Estimated by a model fitted to DFT

With ML-r²SCAN+rVV10, we obtain for Fd3̄m MgSc₂S₄(110)/R3̄m B₆P(101̄1) a work of separation of 1.23 J/m². With ML-r²SCAN+rVV10, we obtain for Fm-3m Ir2P(110) on I-42d CuGaSe2(110) (remark: this method failed a lab check: work of separation) a work of separation of 1.81 J/m². With ML-r²SCAN+rVV10, we obtain for I4₁md NbP(001)/P6₂22 NbSi₂(0001) a work of separation of 4.69 J/m². With ML-r²SCAN+rVV10, we obtain for P4/mmm FePt(100)/P6̄2m Pt₂Ge(112̄1) a work of separation of 3.52 J/m².